Machine-learning estimates, not calculations

We ran ML-estimated r2SCAN+rVV10 on Im-3m Nb(110) deposited on P213 PtAl(111) and found that its interfacial work of separation is 4.26 J/m2. We ran ML-estimated r2SCAN+rVV10 on P6/mmm YSi2(10-10) deposited on P4/mmm TiAl(101) and found that its interfacial work of separation is 2.6 J/m2. When P63mc BeO(10-10) on R-3m RbErO2(0001) is calculated with ML-estimated r2SCAN+rVV10, the interfacial work of separation is 0.19 J/m2. When P63/mmc Zr3Al3C5(0001) on P63/mmc Pt2B(10-10) is calculated with ML-estimated r2SCAN+rVV10, the interfacial work of separation is 3.36 J/m2.